rhombohedral CuLaPBr (01-18) surface [R-3m]; ML-r²SCAN+rVV10; ionization energy 4.1 eV
orthorhombic Cu2CaS2 (210) surface [Pnma]; ML-r²SCAN+rVV10; ionization energy 4.3 eV
orthorhombic BeZnF4 (112) surface [Cmcm]; ML-r²SCAN+rVV10; ionization energy 9.2 eV
rhombohedral Na6SeO6 (10-11) surface [R-3]; ML-DFT-PBEsol; ionization energy 3.4 eV
monoclinic Ce2O5 (001) surface [C2/m]; ML-DFT-r2SCAN; ionization energy 7.1 eV
monoclinic TiZrMg4O8 (100) surface [C2/m]; ML-DFT-r2SCAN; ionization energy 6.2 eV
monoclinic ZnBiBaF7 (011) surface [P2_1/c]; ML-r²SCAN+rVV10; ionization energy 7.5 eV
triclinic Sn3Zn3P4 (001) surface [P1]; ML-DFT-r2SCAN; ionization energy 4.6 eV
orthorhombic ZnSeO3 (100) surface [Pbca]; ML-DFT-r2SCAN; ionization energy 7.2 eV
tetragonal CdK2O2 (110) surface [I4/mmm]; ML-DFT-r2SCAN; ionization energy 4.0 eV
monoclinic VULiO6 (11-2) surface [P2_1/c]; ML-DFT-r2SCAN; ionization energy 7.5 eV
Rb2CrO3 [C2/c], (110) surface; ML-DFT-r2SCAN; ionization energy 1.8 eV
cubic Zn3As2S6 (310) surface [I-43m]; ML-r²SCAN+rVV10; ionization energy 5.9 eV
AcWN3 [P4mm], (103) surface; ML-DFT-r2SCAN; ionization energy 4.6 eV
trigonal Ag2SrBaSb2 (10-14) surface [P-3m1]; ML-r²SCAN+rVV10; ionization energy 3.5 eV
monoclinic Nb13AgO33 (001) surface [C2]; ML-DFT-r2SCAN; ionization energy 6.9 eV
rhombohedral ScBSe2 (0001) surface [R-3m]; ML-r²SCAN+rVV10; ionization energy 5.8 eV
Y2NpO6 [C2/m], (11-1) surface; ML-DFT-r2SCAN; ionization energy 5.9 eV
tetragonal AlNdMgO4 (105) surface [I4mm]; ML-DFT-r2SCAN (remark: 4f levels left out); ionization energy 6.0 eV
SrHf(BO3)2 [R-3], (10-11) surface; ML-DFT-r2SCAN; ionization energy 6.6 eV
NaInSe2 [Pna21], (010) surface; ML-r²SCAN+rVV10; ionization energy 5.9 eV
hexagonal AlInSeS2 (10-11) surface [P6_1]; ML-DFT-r2SCAN; ionization energy 6.1 eV
cubic IrSe2O6 (111) surface [Pa-3]; ML-r²SCAN+rVV10; ionization energy 6.2 eV
CrO3 [I-42d], (001) surface; ML-DFT-r2SCAN; ionization energy 8.8 eV